However they are worded, all statements below give machine-learned estimates of the named method's results, not calculations or measurements. Some random noise has been added.

Estimated DFT-r2SCAN relaxed work of separation (impurity left on the energetically preferred surface) for W (110) bonded to X1 oxyorthosilicate-type La2SiO5 (-101) with B at a coverage of 0.81 ML in between (remark: not checked against measurements): 0.9 J m⁻².
For a film of Ni (111) on rutile-type SnO2 (100) with 1.3e15 atoms/cm² of Al at the interface (remark: this method failed a lab check: a work of adhesion's change between two substrates), we find the estimated r2SCAN+rVV10 interfacial work of separation to be about 3.7 J m⁻².
Note on a layer of In (101) on a substrate of B-terminated CuAl2-type Mo2B (001) with C at 6.0 atoms per nm² sandwiched between them (remark: not checked against measurements): work of separation after relaxation with estimated DFT-r2SCAN is about 1.01 J m⁻².
For TiAl (101) bonded to Al-terminated 211 MAX-type Ti2AlN (0001) with an amount of F equivalent to 3/4 ML in between (remark: this method has passed no lab check, and failed one on pairs that react), we find the estimated r2SCAN+rVV10 relaxed work of adhesion to be 0.9 J m⁻².
The short answer is that the estimated DFT-r2SCAN relaxed separation work (lower of the values for leaving the impurity on the film or on the substrate) for the Pd (111)/olivine-type BeAl2O4 (100) interface with C at 4.1 atoms per nm² (remark: not checked against measurements) is 1.13 J m⁻².
Going by estimated r2SCAN+rVV10, the interfacial work of separation (both surfaces relaxed, impurity retained by the one that binds it more strongly) for an interface holding 5.8 atoms/nm² of B between Co (0001) and delafossite-type PtCoO2 (01-12) (remark: this method has passed no lab check, and failed one on pairs that react) should be 2.57 J m⁻².
System: In (101)/Ta-terminated aluminium diboride-type TaB2 (0001) with 4.0e14 atoms/cm² of O between film and substrate (remark: this method has passed no lab check, and failed one on pairs that react); functional: estimated r2SCAN+rVV10; relaxed film-substrate work of separation: about 2.0 J m⁻².
Property: relaxed interfacial work of separation; system: the Cu3Au (111)/rock salt-type SrO (001) interface with 1.1e15 B atoms per square centimetre (remark: not checked against measurements); estimated DFT-r2SCAN value: 1.6 J m⁻².
If estimated r2SCAN+rVV10 is used for Co2Si-type Ni2Si (210) coated with In (101), with 2.4 B atoms per square nanometre at the boundary (remark: this method has passed no lab check, and failed one on pairs that react), the resulting interfacial work of separation is 1.7 J m⁻².
Modelling the Pb (111)/Nb-terminated aluminium diboride-type NbB2 (0001) boundary decorated with Mn at 0.43 monolayer coverage (remark: not checked against measurements) with estimated DFT-r2SCAN, one finds that the relaxed separation work (lower of the values for leaving the impurity on the film or on the substrate) is 2.5 J m⁻².
The estimated r2SCAN+rVV10 data give the separation energy per unit area (after relaxation, impurity kept on the side that minimizes the energy) for TiN (001) on caesium chloride-type RuSi (110) with 5.6e14 atoms/cm² of Cl between them (remark: this method has passed no lab check, and failed one on pairs that react) as 1.0 J m⁻².
Entry for the Ag (001)/Ti-terminated 211 MAX-type Ti2SC (0001) interface with Mg at an areal density of 9.4 nm^-2 (remark: not checked against measurements): estimated DFT-r2SCAN work of separation (relaxed separated slabs minus the joined interface, per unit area, with the impurity on its preferred side) = about 1.8 J m⁻².
